# Properties predicted by machine learning for possibly hypothetical materials (not calculations)

When Sn(100) on Mo2B(101) (CuAl2 structure) is calculated with ML-r2SCAN+rVV10 (remark: this method failed a lab check), the reversible work per unit area to separate the interface into two free surfaces is 2.92 J/m^2.
When an Ir(111)/VSi-terminated A15-type V3Si(001) stack is calculated with ML-r2SCAN+rVV10 (remark: this method failed a lab check), the reversible work per unit area to separate the interface into two free surfaces is 5.37 J/m^2.
We ran ML-r2SCAN+rVV10 on a Tl(0001)/TiO2-terminated cubic perovskite-type BaTiO3(001) stack (remark: this method failed a lab check) and found that its reversible work per unit area to separate the interface into two free surfaces is 0.73 J/m^2.
When Li(110) on Ni2B(112) (CuAl2 structure) is calculated with ML-r2SCAN+rVV10 (remark: this method failed a lab check), the reversible work per unit area to separate the interface into two free surfaces is 2.63 J/m^2.
When a K(110)/Mg-terminated aluminium diboride-type MgB2(0001) stack is calculated with ML-r2SCAN+rVV10 (remark: this method failed a lab check), the reversible work per unit area to separate the interface into two free surfaces is 0.74 J/m^2.
When a W(110)/TiSi2(111) (C49 type) stack is calculated with ML-r2SCAN+rVV10 (remark: this method failed a lab check), the reversible work per unit area to separate the interface into two free surfaces is 4.32 J/m^2.
When a NiAl(110)/α-MoB-type WB(112) stack is calculated with ML-r2SCAN+rVV10 (remark: this method failed a lab check), the reversible work per unit area to separate the interface into two free surfaces is 3.47 J/m^2.
We ran ML-r2SCAN+rVV10 on a Pd(001)/Sr-terminated cubic perovskite-type SrVO3(001) stack (remark: this method failed a lab check) and found that its reversible work per unit area to separate the interface into two free surfaces is 1.43 J/m^2.
We ran ML-r2SCAN+rVV10 on Cu(111) on MgF2(101) (rutile structure) (remark: this method failed a lab check) and found that its reversible work per unit area to separate the interface into two free surfaces is 0.49 J/m^2.
When a Ga(010)/SiC(10−10) (4H type) stack is calculated with ML-r2SCAN+rVV10 (remark: this method failed a lab check), the reversible work per unit area to separate the interface into two free surfaces is 2.69 J/m^2.
When a Nb(110)/GeO2(0001) (quartz type) stack is calculated with ML-r2SCAN+rVV10 (remark: this method failed a lab check), the reversible work per unit area to separate the interface into two free surfaces is 3.14 J/m^2.
When a Pb(111)/V-terminated aluminium diboride-type VB2(0001) stack is calculated with ML-r2SCAN+rVV10 (remark: this method failed a lab check), the reversible work per unit area to separate the interface into two free surfaces is 2.81 J/m^2.
When Ru(0001) on TaN-ended Ta2N(11−21) (ε-Fe2N structure) is calculated with ML-r2SCAN+rVV10 (remark: this method failed a lab check), the reversible work per unit area to separate the interface into two free surfaces is 4.96 J/m^2.
We ran ML-r2SCAN+rVV10 on an Ag(001)/α-MoB-type WB(110) stack (remark: this method failed a lab check) and found that its reversible work per unit area to separate the interface into two free surfaces is 2.23 J/m^2.
We ran ML-r2SCAN+rVV10 on Pt(111) on MoB2(01−12) (rhombohedral MoB2 structure) (remark: this method failed a lab check) and found that its reversible work per unit area to separate the interface into two free surfaces is 4.16 J/m^2.
When a CuAu(101)/thortveitite-type Y2Si2O7(111) stack is calculated with ML-r2SCAN+rVV10 (remark: this method failed a lab check), the reversible work per unit area to separate the interface into two free surfaces is 0.77 J/m^2.
When Ni(001) on Ta-ended Ta2N(10−11) (ε-Fe2N structure) is calculated with ML-r2SCAN+rVV10 (remark: this method failed a lab check), the reversible work per unit area to separate the interface into two free surfaces is 5.14 J/m^2.
When a CuAu(101)/ruthenium diboride-type OsB2(210) stack is calculated with ML-r2SCAN+rVV10 (remark: this method failed a lab check), the reversible work per unit area to separate the interface into two free surfaces is 2.65 J/m^2.
We ran ML-r2SCAN+rVV10 on a Cu3Au(111)/orthorhombic perovskite-type LaScO3(001) stack (remark: this method failed a lab check) and found that its reversible work per unit area to separate the interface into two free surfaces is 1.13 J/m^2.
When a TiAl(101)/scheelite-type CaWO4(001) stack is calculated with ML-r2SCAN+rVV10 (remark: this method failed a lab check), the reversible work per unit area to separate the interface into two free surfaces is 1.38 J/m^2.
We ran ML-r2SCAN+rVV10 on Cu3Au(111) on YPO4(100) (zircon structure) (remark: this method failed a lab check) and found that its reversible work per unit area to separate the interface into two free surfaces is 0.71 J/m^2.
We ran ML-r2SCAN+rVV10 on a W(110)/rutile-type RuO2(101) stack (remark: this method failed a lab check) and found that its reversible work per unit area to separate the interface into two free surfaces is 4.40 J/m^2.
When Ba(110) on CaMoO4(112) (scheelite structure) is calculated with ML-r2SCAN+rVV10 (remark: this method failed a lab check), the reversible work per unit area to separate the interface into two free surfaces is 1.45 J/m^2.
When a Nb(110)/C(0001) (graphite type) stack is calculated with ML-r2SCAN+rVV10 (remark: this method failed a lab check), the reversible work per unit area to separate the interface into two free surfaces is 1.36 J/m^2.